Crystal & Space group & System & Functional & Remark & Result \\
\hline
CsKSnCl6 & P312 & - & ML-r²SCAN+rVV10 & - & electron effective mass 1.5 m_e \\
a-Ge32S53Te15 & - & - & ML-r²SCAN+D3 & a learned potential made the glass & predicted gap without tail states 1.7 eV \\
GdGaSn2(001) & P4/mmm & - & ML-r2SCAN & - & adsorption energy of S by r2SCAN -1.6 eV \\
Te17Se12 & P1 & - & ML-HSE06 & - & electronic permittivity 13 \\
Al0.3125Ga0.6875As0.4375P0.5625/AlAs0.875P0.125 heterojunction, coherently strained to (001)-oriented ZnSe & - & - & ML-HSE06 + spin-orbit coupling & this method failed a lab check & hole barrier from the first layer into the second 0.3 eV \\
a-Si0.61Al0.39O1.475N0.22 & - & - & ML-r2SCAN & a learned potential made the glass & formation energy -2.7 eV/atom \\
Ba4Pd3 & I-43d & - & ML-r2SCAN & - & plasma frequency 1.9 eV \\
amorphous Ge30Te53Se17 & - & - & ML-r²SCAN+rVV10 & a learned potential made the glass & density 5.1 g/cm³ \\
Zr2As(21-30) & P63/mmc & - & ML-r2SCAN & - & work function 3.7 eV \\
Li8Ba3Ca3Si4N12 & C2 & - & ML-r²SCAN+rVV10 & - & hole mass 1.9 m_e \\
a-Sb70Se30 & - & - & ML-r²SCAN+rVV10 & a learned potential made the glass & formation energy 0.0 eV/atom \\
Mn6SiPo4 & I4/mmm & - & ML-r²SCAN+rVV10 & - & mean lattice thermal conductivity with one isotope of each element at 300 K by the Boltzmann equation in r2SCAN 1.6 W/(m K) \\
omega-Hf & - & dilute-limit Zn incorporation & ML-r2SCAN & - & heat of solution from its element 0.1 eV \\
1L PdS2 on a Co (0001) electrode & - & - & ML-r²SCAN+rVV10 & - & unrelaxed work of separation 2.2 J/m² \\
Zr2ScBi3MoO13 & C2 & - & ML-HSE06 & - & electronic permittivity 5.1 \\
Mg4ZnSe5 & R3m & at 300 K & ML-r²SCAN+rVV10 & - & isotopically pure lattice thermal conductivity 15 W/(m K) \\
RbH (100) [Fm-3m]/TiSi2 (010) [Cmcm] interface & - & - & ML-r²SCAN+rVV10 & this method failed a lab check & work of separation 1.1 J/m² \\
BaB4Se7(010) & Pmn21 & - & ML-r²SCAN+rVV10 & - & surface energy 0.5 J/m2 \\
CoNiGe & I4mm & - & ML-HSE06 & - & predicted band gap 0.0 eV \\
Pd & Fm-3m & dilute Ir solute & ML-r2SCAN & - & heat of solution from its element 0.5 eV \\
LaLuO3 (100) [Pnma] covered by Pt3Si (10-1) [C2/m] & - & - & ML-r²SCAN+rVV10 with HSE06 band edges & this method failed a lab check & electron barrier 3.6 eV \\
Cd9Ni3Se8O4 & P-4m2 & - & ML-HSE06 with spin-orbit coupling where it matters, over all directions & - & electron effective mass 0.4 m_e \\
Mo in Ni at 500 K & - & - & ML-r2SCAN & - & free energy of segregation to grain boundaries -0.3 eV \\
Ba3SnGe3Se & Fmm2 & - & ML-r²SCANh & - & predicted band gap 1.1 eV \\
amorphous Al66N28H6 at 3.070 g/cm³ & - & - & ML-r²SCAN+rVV10 & a learned potential made the glass & formation energy -0.5 eV/atom \\
Mg2ZnO3 & P-3m1 & In on Mg's site & ML-r²SCAN with HSE06 band edges & further charges may be stable & transition level above valence band (+1/0) 4.8 eV \\
ZrCu & Pm-3m & Cu migration by the interstitial mechanism, path: the easiest & ML-r²SCAN on a learned potential's paths & - & migration barrier 0.2 eV \\
ZnCu3Si5Tc8Ge & Im-3m & - & ML-r2SCAN & - & predicted band gap 0.0 eV \\
Ca5(PO4)3Br & P63/m & - & ML-HSE06 & - & predicted band gap 6.7 eV \\
Sr3Mg3Sn & P3m1 & - & ML-r2SCAN & - & plasma frequency 2.3 eV \\
NiMoN2(11-20) & R3m & - & ML-PBEsol & - & surface energy 2.7 J/m2 \\
LuZr2N2 & P-3m1 & - & ML-r2SCAN & - & resistivity at 300 K 35 μΩ cm \\